compound  symmetry  method  phonon-limited resistivity at 300 K [μΩ cm]
orthorhombic IRu2Si2  Fddd  ML-r²SCAN  75
tetragonal PtPdAl  P4/nmm  ML-r²SCAN  8.2
orthorhombic KCoU2S4  Cmcm  ML-PBEsol  126
LaIn6Si2PtAu3  P-4m2  ML-r²SCAN  26.4
monoclinic Hf8NiRhC6  Pm  ML-r²SCAN  40.4
monoclinic BaMg9In3  C2/m  ML-r²SCAN  19.7
SrLa2Cu6  P6/mmm  ML-r²SCAN  27.6
orthorhombic TiMo15  Cmmm  ML-PBEsol  5.8
rhombohedral LuGa3  R-3m  ML-r²SCAN  24.5
rhombohedral Nb2VO2S4  R3m  ML-PBEsol  128
triclinic Sr2Ca3La2Al3Sn3  P-1  ML-PBEsol + spin-orbit coupling  143
orthorhombic CaYGaGe  Amm2  ML-r²SCAN  55